# Neural-network predictions for possibly hypothetical materials

When tetragonal Ca4SiAgGeAu [#99] is calculated with ML-r2SCAN, the predicted energy band gap is 0.00 eV.